Surrogate-model predictions

| Formula | Method | Remark | Ideal work of separation [J m⁻²] |
|---|---|---|---|
| film of Fm3̄m BaO(100) on R3̄m CuGaO₂(011̄2) | estimated r2SCAN+rVV10 | - | 0.6 |
| film of P6̄m2 TaN(101̄0) on Fm3̄m PbSe(111) | estimated r2SCAN+rVV10 | this method failed a lab check: work of separation | 0.6 |